Rough figures, taken from calculations and perturbed at random

{"formula": "ferroelectric orthorhombic HfO2", "case": "substitutional Ta on the Hf site paired with substitutional Si on the Hf site", "xc": "approximate DFT-HSE06", "remark": "some electrons of Si_Hf–Ta_Hf(-4) may be the host's own; the host may rearrange around Si_Hf–Ta_Hf(-4)", "transition level above valence band (-2/-4) [eV]": 5.24}